Rough figures, taken from calculations and perturbed at random.

Approximate HSE06 hybrid DFT puts the metastable transition level above valence band (+4/+3) for the N_O defect in hafnon (HfO4Si) at 0.91 eV.
For the (Zn_Si–Ni_i) defect complex in c-Si, the binding energy (positive if they attract) (between neutral defects) at the approximate HSE06 hybrid DFT level of theory is 0.7 eV.
For interstitial molybdenum diffusion in α-quartz GeO2 (No. 152, +2 charge state, unpaired electrons: 2), the approximate r2SCAN meta-GGA migration barrier (along [0 0 1]) is about 1.16 eV.
For interstitial silver diffusion in zinc blende SZn (No. 216, +1 charge state), we find the approximate r2SCAN meta-GGA migration barrier (in all three dimensions) to be 0.46 eV.
The value we adopt for the approximate r2SCAN meta-GGA upper bound on the migration barrier (in all three dimensions) of interstitial tantalum diffusion in hexagonal La2O3 (No. 164, +5 charge state) is 3.04 eV.
For the lowest energy found relative to the nearest pair (charge +1, 3.81 Å apart) of Al on Sn's site next to a vacancy of O in rutile SnO2 (P42/mnm), approximate r2SCAN meta-GGA yields 1.2 eV.
System: GaSe on GeBi2Te4; functional: approximate r2SCAN+rVV10 with HSE06 band edges; electron barrier from the lower sheet into the upper: about 1.32 eV.
The approximate r2SCAN meta-GGA prediction for the activation energy of diffusion of diffusion of titanium-site indium via titanium vacancies in hcp Ti (No. 194) is 2.6 eV.
